# Estimates from a network trained on simulations for real and hypothetical materials

ML-r²SCAN gives Mg2AgGaGe in P21/m a reflectivity for light of wavelength 450 nm of 64 %.

ML-r²SCAN predicts that MgZr6In in Pm-3 has a reflectivity for light of wavelength 450 nm of 57 %.

ML-r²SCAN predicts that Zn12CoSi3Au2 in I4 has a reflectivity for light of wavelength 450 nm of 63 %.

ML-r2SCAN+rVV10 gives La12Sb3As4Ir3 in Cmmm a reflectivity for light of wavelength 450 nm of 41 %.

ML-r²SCAN gives LaHf8Mo3Au4 in Cmcm a reflectivity for light of wavelength 450 nm of 50 %.

ML-r²SCAN predicts that YBaPtGa2 in P4/nmm has a reflectivity for light of wavelength 450 nm of 45 %.

ML-r²SCAN gives ErPtAl in Pnma a reflectivity for light of wavelength 450 nm of 48 %.

ML-r²SCAN gives La6CoRhNi2 in R3 a reflectivity for light of wavelength 450 nm of 54 %.

ML-r²SCAN gives Al2RhPd5 in Pbam a reflectivity for light of wavelength 450 nm of 62 %.

ML-r²SCAN gives La3NiAg2Si2Co in C2/m a reflectivity for light of wavelength 450 nm of 47 %.

ML-r²SCAN gives Ca2Sc2In10Ga5 in R-3m a reflectivity for light of wavelength 450 nm of 70 %.

ML-r²SCAN gives Ta4CoAu in P4/mcc a reflectivity for light of wavelength 450 nm of 53 %.

ML-r²SCAN gives CaLaAl2Ge2Rh10 in Amm2 a reflectivity for light of wavelength 450 nm of 56 %.

ML-r²SCAN gives BaCuInSi2 in Pmm2 a reflectivity for light of wavelength 450 nm of 53 %.

ML-r²SCAN gives CaAuInIr in F-43m a reflectivity for light of wavelength 450 nm of 51 %.

ML-r²SCAN predicts that Hf3Mo in P2/m has a reflectivity for light of wavelength 450 nm of 49 %.